Compound	Space group	System	Method	Remark	Result
Sc2YSrSe4	P4/mmm	selenium vacancy migration, path: the easiest	ML-r2SCAN on a learned potential's paths	-	migration barrier 1.58 eV
Mn3ThBaN6	I4mm	-	ML-DFT-PBEsol	-	bulk modulus K 150 GPa
Gd3Si5 on InAs (100)	-	-	ML-DFT-r2SCAN	-	interface energy -0.04 J m⁻²
Pt5Se4 (001)/YScO3 (100) interface, lattice match 2	-	-	ML-r2SCAN+rVV10	this method failed a lab check	work of separation per unit area 0.90 J m⁻²
amorphous Ge10Se61Te29	-	-	ML-r2SCAN+rVV10	a learned potential made the glass	mass density ρm 4.75 g/cm3
EuB5O7F3	Cmc21	-	ML-DFT-r2SCAN	-	hole mass 48 mₑ
a-Pb0.51Ti0.49O1.49	-	-	ML-r2SCAN with HSE06's shift	a learned potential made the glass; this method failed a lab check	predicted Tauc band gap 3.48 eV
BiCoLa2O6	P21/c	-	ML-DFT-HSE06	-	predicted bandgap 2.54 eV
GaCu2BSe4	I-4	T = 300 K	ML-DFT-r2SCAN	-	isotopically pure lattice thermal conductivity 5.5 W/m-K
a-Ti0.36Lu0.34Al0.3O1.68	-	-	an ML model of a learned potential	-	ρ_mass 4.74 g/cm3
ZnSe1−xTex (x = 0.125)/In0.25Al0.6875Ga0.0625As heterojunction grown on AlP(001)	-	-	ML-HSE06+SOC	this method failed a lab check	VBO (first layer relative to the second layer) -0.43 eV
ordered Mg0.25Hg0.75Se	P-43m	Li_Hg	ML-r2SCAN+rVV10 with HSE06 band edges	further charges may be stable	charge-state transition level (0/-) referenced to the VBM 0.03 eV
SnLiKSe2 (20-1)	C2/m	from the bulk band edges	ML-r2SCAN+rVV10	-	VBM depth below vacuum 3.85 eV
IrV6Ti13N17 (010)	C2	-	ML-DFT-r2SCAN	-	workfunction 3.16 eV
AlAs1−xPx (x = 0.875)/In0.25Al0.75As0.3125P0.6875 heterojunction grown on In0.75Al0.25P(110)	-	-	ML-HSE06+SOC	this method failed a lab check	CBO (second layer relative to the first layer) 0.28 eV
GaV2 (001)	I4/mcm	-	ML-DFT-r2SCAN	-	workfunction 4.47 eV
ZnFe2B2	Cmmm	boron vacancy migration, path: the easiest	ML-r2SCAN on a learned potential's paths	-	migration barrier 0.69 eV
GdCs2F5	Pnma	-	ML-DFT-r2SCAN	-	predicted bandgap 6.37 eV
CaSe2As2	P31c	(11-24) surface	ML-DFT-r2SCAN	-	E_surf 0.35 J m⁻²
a-La0.65Sr0.22Zr0.13O1.455	-	-	ML-r2SCAN+rVV10	a learned potential made the glass	E-modulus 74 GPa
amorphous Cu45Zr30Hf19Si6 oxide	-	-	ML-r2SCAN with HSE06's shift	a learned potential made the glass; this method failed a lab check	predicted Tauc band gap 4.18 eV
PtCoO2 on N-terminated diamond (100)	-	-	ML-r2SCAN with HSE06 band edges	this method failed a lab check	Ec − EF at the interface 3.43 eV
amorphous silicon lanthanum oxynitride (La/(Si+La) = 0.13, N/(N+O) = 0.2)	-	-	an ML model of a learned potential	-	ρ_mass 3.00 g/cm3
Ge/GaAs1−xSbx (x = 0.75) heterojunction grown on AlP0.375Sb0.625(001)	-	-	ML-HSE06+SOC	this method failed a lab check	CBO (second layer relative to the first layer) 0.44 eV
Pd3S (111)/SnF3 (100) interface	-	-	ML-r2SCAN+rVV10 with HSE06 band edges	this method failed a lab check	Ec − EF at the interface 1.43 eV
ZnSiAsP	I212121	Ho_Zn	ML-r2SCAN with HSE06 band edges	further charges may be stable; 4f levels left out	charge-state transition level (+/0) referenced to the VBM 1.68 eV
Sr2Si4NiIr7Pt6	P-4m2	interchange of one Ni atom and one Pt atom, charge: 0	ML-DFT-r2SCAN	-	antisite pair formation energy (nearby sites) -0.21 eV
Na2H28C34O3 (111)	Fm-3m	from the bulk band edges	ML-DFT-HSE06	-	VBM depth below vacuum 5.81 eV
a-Ge0.23Sb0.39Se0.07S0.31	-	-	ML-DFT-r2SCAN	a learned potential made the glass	low-frequency dielectric constant 24.3
a-La0.67Te0.23Zn0.1O1.565	-	-	ML-DFT-r2SCAN	a learned potential made the glass	low-frequency dielectric constant 21.2
CdGe4Te4Se	P3m1	-	ML-r2SCAN+rVV10	-	bulk modulus K 38.1 GPa
a-SiO2/(Ti,U)Ox/a-HfO2 (Ti:U = 75:25 in the interlayer)	-	-	ML-DFT-r2SCAN	a learned potential made the glass; this method failed a lab check; the HfO2 is largely crystalline	threshold voltage shift -0.181 V